Neither calculated nor measured, every value below is a machine-learned model's estimate of what the named method would find. Some random noise has been added.

Question: For a substitutional vanadium atom directly beside substitutional F in silicon, what is the pair stabilization energy (energy saved by combining two neutral defects into a neutral complex) in ML-predicted HSE06? Answer: 2.4 eV.
Here the total cluster binding energy for the TeSi3V complex in Ge (remark: all defects neutral) is given by ML-predicted HSE06 as 3.0 eV.
Here the neutral-state binding energy for tetragonal SrTiO3 with La substituting for Ti sitting right next to a vacancy left by a missing O atom is given by ML-predicted HSE06 as about 3.5 eV.
For Nb(110) in contact with rock salt-type TiN(001) across an interface containing 12.3 Al atoms per square nanometre (remark: this method has passed no lab check, and failed one on pairs that react), ML-predicted r2SCAN+rVV10 gives the relaxed work of separation (cost per unit area of detaching the film, with the impurity on the more favourable face) as 1.7 J/m2.
